Crystal & Symmetry & Theory & Electron effective mass [m₀] \\
\hline
Zr$_5$Ru$_2$N$_3$F$_{19}$ & R-3m, #166 & ML-r2SCAN & 11.1 \\
ZnCa$_4$S$_5$ & P-3, #147 & ML-r2SCAN & 0.53 \\